Neural-network predictions for real and hypothetical materials (not simulated directly)

We ran ML-r2SCAN+rVV10 on an AlB2-type yttrium disilicide (10-10)/rhombohedral Bi2GeTe4(0001) stack (remark: this method failed a lab check) and found that its work of separation is 0.42 J/m². When ordered ZnTe0.2Se0.8 [P3m1, no. 156] is calculated with ML-r2SCAN+rVV10, the predicted band gap is 0.80 eV. When RbErP4O12 [Pbcn] is calculated with ML-DFT (r2SCAN), the hole mass is 14.7 m_e. We ran ML-r2SCAN+rVV10 on CaMg5Ta2O2N6(110) [Imm2, no. 44] and found that its ionization energy is 4.11 eV. When the sodium barium protactinium oxide NaBa3PaO6 [R-3c, no. 167] is calculated with ML-DFT (r2SCAN), the hole mass is 4.3 m_e. We ran ML-r2SCAN, quasi-harmonic to first order on NpAsTe [P4/nmm, no. 129] and found that its mean linear thermal expansion at 300 K by r2SCAN is 14.4 10⁻⁶/K. We ran ML-r2SCAN+rVV10 on Ge11H16As4I4Au4 [P2/c, no. 13] and found that its hole mass is 0.74 m_e. We ran ML-DFT (r2SCAN) on the (111) surface of PdCo2 [Fd-3m] and found that its surface energy is 2.01 J/m2. We ran ML-r2SCAN+rVV10 on glassy (SiO2)0.693(La2O3)0.137(Al2O3)0.085(Lu2O3)0.085 (remark: a learned potential made the glass) and found that its Young's modulus is 80 GPa. We ran ML-DFT (r2SCAN) on a neutral vacant Sb site in Pd6SiSb2 [P-62m, no. 189] (under antimony-rich conditions) and found that its formation energy is 1.37 eV. We ran ML-r2SCAN+rVV10 with HSE06 band edges on Al(001) on Zr-ended SrZrO3(010) (orthorhombic perovskite structure) and found that its electron barrier is 1.26 eV. When the Y-Co-Ga compound Y2Co2Ga [Cmmm, no. 65] is calculated with ML-DFT (r2SCAN), the shear modulus is 40.9 GPa. When the copper zinc aluminum telluride Cu2ZnAlTe4 [I-42m, no. 121] is calculated with ML-r2SCAN+rVV10, the formation energy is -0.32 eV/atom. We ran ML-DFT (r2SCAN) on the (010) surface plane of tantalum titanium beryllium boride Ta9Ti6BeB35 [Amm2, no. 38] and found that its surface energy is 2.83 J/m2. When Tl4VSbCl12 [C2/c, no. 15] is calculated with ML-r2SCAN+rVV10, the formation energy is -1.25 eV/atom. We ran ML-hybrid DFT (HSE06) on NbNiTeSe [Pmna, no. 53] and found that its predicted band gap is 0.00 eV.